Estimates for ideal, clean interfaces

formula & method & remark & work of separation [J/m²] \\
\hline
Fm-3m Ir2P(111) on P-62m TaN(10-10) & estimated r²SCAN+rVV10 & - & 3.8 \\
monoclinic Ti8Se3 (001)/orthorhombic niobium monoboride (001) interface & estimated r²SCAN+rVV10 & - & 4.1 \\
P6/mmm TaB2(0001) on C2/m Pt3Si(11-1) & estimated r²SCAN+rVV10 & - & 5.1 \\
fcc lead (111)/orthorhombic rhodium(III) sulfide (100) interface & estimated r²SCAN+rVV10 & this method failed a lab check: work of separation & 1.3 \\
ε-TaN-type tantalum nitride (11−20)/scandium (0001) interface & estimated r²SCAN+rVV10 & this method has passed no lab check, and failed one on pairs that react & 3.9 \\
R-3m PtCoO2(0001) on P63/mmc Tm(10-11) & estimated r²SCAN+rVV10 & - & 6.5 \\
La(001) on SrMoO4(001) (scheelite structure) & estimated r²SCAN+rVV10 & this method failed a lab check: a work of adhesion's change between two substrates & 1.4 \\
Hf-ended strontium hafnate (010)/calcium (111) interface & estimated r²SCAN+rVV10 & this method failed a lab check: a work of adhesion's change between two substrates & 1.3 \\
Pnma Ir2Si(100) on F-43m ZnTe(100) & estimated r²SCAN+rVV10 & this method failed a lab check: work of separation & 1.9 \\
R-3m Pt3Te4(0001) on Fm-3m Cu(110) & estimated r²SCAN+rVV10 & - & 1.6 \\
cubic LaPd3 (100)/tetragonal Zr9S2 (001) interface & estimated r²SCAN+rVV10 & - & 4.2 \\
orthorhombic Pd2B (101)/hexagonal tungsten carbide (10-10) interface & estimated r²SCAN+rVV10 & - & 3.1 \\
orthorhombic germanium monosulfide (001)/orthorhombic indium phosphate (011) interface & estimated r²SCAN+rVV10 & - & 0.6 \\
L12 NbRh3 (111)/rhombohedral alumina (0001) interface & estimated r²SCAN+rVV10 & this method failed a lab check: work of separation & 2.1 \\
aluminum fluoride (11−20)/lanthanum (111) interface & estimated r²SCAN+rVV10 & this method failed a lab check: a work of adhesion's change between two substrates & 0.8 \\
tetragonal InGaP2 (001) [zincblende (100)]/tetragonal barium tritelluride (001) interface & estimated r²SCAN+rVV10 & - & 0.7 \\
tetragonal barium tritelluride (101)/rhombohedral RbTbS2 (10-14) interface & estimated r²SCAN+rVV10 & - & 0.5 \\
P-6m2 WC(10-10) on I-42m Cu2CdSnS4(001) & estimated r²SCAN+rVV10 & this method failed a lab check: work of separation & 1.1 \\
body-centered tetragonal indium (110)/tetragonal Ta2Ni (110) interface & estimated r²SCAN+rVV10 & - & 3.1 \\
AlB2-type ThNi2 (0001)/fcc rhodium (100) interface & estimated r²SCAN+rVV10 & - & 4.4 \\
hafnium germanate (001)/potassium (110) interface & estimated r²SCAN+rVV10 & this method failed a lab check: a work of adhesion's change between two substrates & 0.7 \\
tetragonal dicobalt boride (101)/tetragonal zirconium trialuminide (001) interface & estimated r²SCAN+rVV10 & - & 4.2 \\
columbite magnesium niobate (100)/ferroelectric orthorhombic zirconia (210) interface & estimated r²SCAN+rVV10 & - & 2.1 \\
Pbcn Rh2S3(001) on Pnma LaYO3(100) & estimated r²SCAN+rVV10 & - & 1.5 \\